ML-r2SCAN predicts that Si–Al–O–N glass (31.9 at.% Si, 9 at.% Al, 23.1 at.% O and 36.1 at.% N) (remark: a learned potential made the glass) has a low-frequency dielectric constant of 7.6.
ML-r2SCAN gives InCoGeSe glass (atomic ratio In:Co:Ge:Se = 21:13:23:43) (remark: a learned potential made the glass) a low-frequency dielectric constant of 23.1.